Assume the ML-estimated volume per atom of Li2SeO3 (P2_1/c) is 11.5 Å³.

Answer: the room-temperature ML-estimated elastic constant C13 of BRhS3 is 27 GPa.

GdH3NCl3 is described by an ML-estimated heat of formation of -1.5 eV per atom.

In addition, the ML-estimated lattice contribution to the thermal conductivity of ScAgS2 is 0.97 W/(m K).

Short answer: ML-estimated forbidden gap of NiC2(ON)2 is 3.24 eV.

Per our discussion, La2NiOsO6 has an ML-estimated linear thermal expansion coefficient of 9.1 ×10⁻⁶ K⁻¹.

material=Tl2PdCl6, property=ML-estimated band gap, value=1.16 eV

NaLaC4O8 (RT): ML-estimated electron effective mass m_e* = 4.3 m₀